A fitted model's guesses for possibly hypothetical materials

| Crystal | Functional | W$_{ad}$ (unrelaxed) [J/m²] |
|---|---|---|
| ZrS$_{2}$ monolayer supported on Ir(100) | ML-r²SCAN+rVV10 | 2.34 |
| MoSSe monolayer (Se side down) supported on Cd(0001) | ML-r²SCAN+rVV10 | 0.46 |
| SnSe$_{2}$ monolayer supported on Al(100) | ML-r²SCAN+rVV10 | 5.86 |
| PdSe$_{2}$ monolayer supported on TiS$_{2}$ | ML-r²SCAN+rVV10 | 0.28 |
| α-In$_{2}$Se$_{3}$ monolayer (octahedral In down) supported on Td-MoTe$_{2}$ | ML-r²SCAN+rVV10 | 0.27 |
| monolayer phosphorene on Sb(0001) | ML-r²SCAN+rVV10 | 0.31 |
| monolayer TiS3 on AuIn2(111) | ML-r²SCAN+rVV10 | 0.55 |
| GeS monolayer supported on Ta$_{2}$Se | ML-r²SCAN+rVV10 | 0.33 |